README: all listed values are machine-learned estimates of what the stated method would give and should not be cited as calculations or measurements. Some random noise has been added.

The ML-estimated r2SCAN prediction for the segregation energy (dopant energy at the best interface site minus that inside the semiconductor) of a single Hf interstitial sitting between the C49-TiSi2 film and the SiGe(001) surface (remark: an idealized interface) is about -2.8 eV.
The ML-estimated HSE06 number for the neutral-pair binding energy (positive when the pair is more stable than its separate neutral parts) of one Li atom in an interstitial position in the first coordination shell of H at an interstitial site in La2O3 is 1.33 eV.
Checked the ML-estimated r2SCAN relaxed work of separation (cost per unit area of detaching the film, with the impurity on the more favourable face) for rutile-type IrO2(100) covered first with an amount of O equivalent to 0.75 ML and then with AgMg(110) (remark: not checked against measurements) and got 2.1 J/m2.
This section concerns an interstitial H atom at the interface of Si(001) with an overlayer of HfZn2 (relaxed from COD 7221109) (remark: an idealized interface), whose interfacial segregation energy in ML-estimated r2SCAN is -1.3 eV.
In the case of As at a site normally held by B as a nearest neighbour of Be occupying one B site in BN (P63/mmc), the binding energy (cost of moving the two defects far apart, all species neutral) from ML-estimated HSE06 is about 4.6 eV.
The ML-estimated HSE06 data give the binding energy (energy released when two neutral defects form a neutral pair) for Co at an interstitial site with Al at a site normally held by Ga as its nearest neighbour in Ga2O3 as 0.7 eV.
At the ML-estimated HSE06 level, the pairwise binding energy for an interstitial Ta atom as a nearest neighbour of the Pd_Si substitutional defect in Si (remark: all defects neutral) is 2.0 eV.
